Output of a DFT surrogate for real and hypothetical materials:

Calculations on calcium-ferrite-type CaCo2O4 with ML-r2SCAN meta-GGA yield an isotopically pure average lattice thermal conductivity at 300 K (r2SCAN, BTE) of 30.5 W/m·K.

Calculations on Na4Zr5O12 (P-3m1) with ML-r2SCAN meta-GGA yield an isotopically pure average lattice thermal conductivity at 300 K (r2SCAN, BTE) of 2.54 W/m·K.

Calculations on Na2Ca5Nb2Ag2O14 (P2/m) with ML-r2SCAN meta-GGA yield an isotopically pure average lattice thermal conductivity at 300 K (r2SCAN, BTE) of 3.14 W/m·K.

With ML-r²SCAN+rVV10, we obtain for Cd2ZnBe7Te10 (P-4m2) (temperature: 300) an isotopically pure average lattice thermal conductivity at 300 K (r2SCAN, BTE) of 10.2 W/m·K.

Calculations on ordered Sn0.75Si0.25O2 (C2/m) (temperature: 300) with ML-r2SCAN meta-GGA yield an isotopically pure average lattice thermal conductivity at 300 K (r2SCAN, BTE) of 18.7 W/m·K.

Calculations on Ca5Ti2N6 (C2/c) (at 300 K) with ML-r2SCAN meta-GGA yield a κ_L (isotopically pure) of 2.70 W/m·K.

With ML-r2SCAN meta-GGA, we obtain for MgSi2O5 (Ccc2) (temperature: 300) an isotopically pure average lattice thermal conductivity at 300 K (r2SCAN, BTE) of 4.8 W/m·K.

Calculations on Mo2TeS3 (P3m1) (at 300 K) with ML-r²SCAN+rVV10 yield a κ_L (isotopically pure) of 48 W/m·K.

With ML-r2SCAN meta-GGA, we obtain for langasite-type Sr3Ga3TaSi2O14 an isotopically pure average lattice thermal conductivity at 300 K (r2SCAN, BTE) of 1.91 W/m·K.

With ML-r2SCAN meta-GGA, we obtain for ordered Hg0.25Zn0.75Se (P-43m) (at 300 K) a κ_L (isotopically pure) of 3.01 W/m·K.

With ML-r²SCAN+U, we obtain for ZnFeCoO4 (Imma) (at 300 K) a κ_L (isotopically pure) of 28.9 W/m·K.

With ML-r2SCAN meta-GGA, we obtain for LaBi2O4Cl (P4/mmm) (at 300 K) a κ_L (isotopically pure) of 5.2 W/m·K.

Calculations on GaTaO3 (P-3) with ML-r2SCAN meta-GGA yield an isotopically pure average lattice thermal conductivity at 300 K (r2SCAN, BTE) of 3.9 W/m·K.

Calculations on Hf2SiC2O10 (C2/c) (temperature: 300) with ML-r2SCAN meta-GGA yield an isotopically pure average lattice thermal conductivity at 300 K (r2SCAN, BTE) of 5.7 W/m·K.

With ML-r²SCAN+rVV10, we obtain for ZnBeSe2 (Pna21) (temperature: 300) an isotopically pure average lattice thermal conductivity at 300 K (r2SCAN, BTE) of 17.5 W/m·K.

With ML-r2SCAN meta-GGA, we obtain for NaTm3Ag2Mo6O24 (P4/nnc) (at 300 K) a κ_L (isotopically pure) of 1.01 W/m·K.